A (101) slab of HfCoB (Cmcm) was studied in ML-r2SCAN, where its electron work function equals 4.2 eV.
Within ML-r2SCAN, the (170) surface of SrPdSc2 (Cmcm) is found to have an electron work function of 2.7 eV.
Within ML-r2SCAN, a (10-10) slab of SrInGaAs2 (P63mc) is found to have an electron work function of 3.3 eV.
Within ML-r2SCAN, a (116) slab of Sr2Rh3P3 (Immm) is found to have an electron work function of 3.6 eV.
Within ML-r2SCAN, a (015) slab of NbPt2 (Immm) is found to have an electron work function of 4.9 eV.
Within ML-r2SCAN+rVV10, a (100) slab of Mn3Ge (Cmcm) is found to have an electron work function of 4.4 eV.
Within ML-r2SCAN+rVV10, a (001) slab of La6SiP2Se3 (C2/m) is found to have an electron work function of 3.3 eV.
Within ML-r2SCAN, the (11-20) surface of Hf2NH (P3m1) is found to have an electron work function of 3.4 eV.